Estimates from a network trained on simulations for known or invented materials (not simulated directly):

Si1−xGex (x = 0.34375)/In0.1875Al0.1875Ga0.625As heterojunction, (110) orientation, at the in-plane lattice constant of GaAs
functional: ML-HSE06 + SOC
remark: this method failed a lab check
conduction-band edge of In0.1875Al0.1875Ga0.625As above that of Si0.65625Ge0.34375: 0.25 eV

In0.375Al0.0625Ga0.5625As/InP heterojunction, (110) orientation, at the in-plane lattice constant of GaAs
functional: ML-HSE06 + SOC
remark: this method failed a lab check
conduction-band edge of InP above that of In0.375Al0.0625Ga0.5625As: 0.07 eV

In0.6875Ga0.3125As0.125P0.875/AlAs1−xSbx (x = 0.375) heterojunction, (001) orientation, at the in-plane lattice constant of GaAs
functional: ML-HSE06 + SOC
remark: this method failed a lab check
conduction-band edge of AlAs0.625Sb0.375 above that of In0.6875Ga0.3125As0.125P0.875: 0.16 eV

ZnxCd1−xSe (x = 0.5625)/Zn0.1875Mg0.8125S0.4375Te0.5625 heterojunction, (001) orientation, at the in-plane lattice constant of AlAs0.875Sb0.125
functional: ML-HSE06 + SOC
remark: this method failed a lab check
conduction-band edge of Zn0.1875Mg0.8125S0.4375Te0.5625 above that of Zn0.5625Cd0.4375Se: 0.96 eV